Estimates, from a fitted model

Columns: ML-estimated lattice constant a [Angstrom]; ML-estimated polycrystalline bulk modulus [gigapascals]; ML-estimated Debye temperature [kelvins]; ML-estimated atomic volume [Å³]; ML-estimated enthalpy of formation [eV/atom]
La3Ga3NiSn2 (P-62m) = 7.42 68 252 23.5 -0.75
KHf2BiO6 (P4mm) = 4.933 130 397 14.09 -2.86
La3SiI3 (I4132) = 12.51 33 169 36.1 -1.42
BaIr3P (I41md) = 6.023 150 214 18.37 -0.55
Fe2Zr0.77Nb0.23 (P63/mmc) = 5.687 160 422 14.41 -0.23
LaZn3B4O12 (Im-3) = 10.34 140 490 10.44 -2.56
F4LiPr (P-6) = 5.877 80 378 12.56 -4.04
YbIn5Ga0.99P0.01 (P4/mmm) = 5.088 49 168 24.9 -0.28
LiMgAsGe0.9Si0.1 (F-43m) = 6.64 47 352 19.94 -0.52
CsLiS (P4/nmm) = 4.500 23 226 26.4 -1.42
CaRu4Bi12 (Im-3) = 9.66 78 167 26.1 -0.09
YFePb (P63mc) = 5.580 76 241 21.9 -0.33
TiZn6 (Fm-3m) = 6.76 100 350 15.26 -0.16
Bi2B5F21 (P41212) = 7.47 18 264 13.43 -2.80
CuSe0.6Te2.4I (R-3m) = 8.39 27 158 30.4 -0.14
PdPb3F8 (Fm-3m) = 7.05 62 216 16.14 -2.20
LiCl3(H2O) (P63/mcm) = 7.27 13 228 16.52 -1.03
FSbSrTe2 (P4/nmm) = 4.313 37 179 27.8 -1.61
PtNi2O4 (Fd-3m) = 8.18 190 425 10.44 -1.04
Mg0.6Zn0.4SnCu2S4 (I-4) = 5.626 70 303 20.3 -0.68
PrZn2PN4 (I-42m) = 5.562 160 499 11.92 -0.90
MnNiAs (P4/nmm) = 4.155 100 296 13.83 -0.36
Li2GePd (F-43m) = 6.174 78 301 13.62 -0.57
TiFe11Rh (I4/mmm) = 7.77 150 421 12.54 -0.09